Neural-network predictions for known or invented materials (not first-principles results).

crystal	theory	remark	tensile modulus [GPa]
amorphous Ge56Na29Al11Ba4 oxynitride with 14% N	ML-r2SCAN+rVV10	a learned potential made the glass	64
amorphous In90La6Se4 oxide	ML-r2SCAN+rVV10	a learned potential made the glass	104